ML-r2SCAN+rVV10 with HSE06 band edges predicts that Pnma Ni2Si(100) on R-3m KNdTe2(0001) (remark: this method failed a lab check; 4f levels left out) has a φBn of 1.3 eV. ML-r2SCAN+rVV10 with HSE06 band edges gives Fm-3m Al(100) on P-1 CaGe2O5(10-1) (remark: this method failed a lab check) a φBn of 0.8 eV. ML-r2SCAN+rVV10 with HSE06 band edges gives the rhombohedral SrSn2As2(0001)/orthorhombic SrZrO3(010) contact (remark: this method failed a lab check) a φBn of 2.0 eV. ML-r2SCAN+rVV10 with HSE06 band edges predicts that the NaCl-type ThP(100)/corundum-type Mg4Nb2O9(0001) contact (remark: this method failed a lab check) has a φBn of 0.5 eV.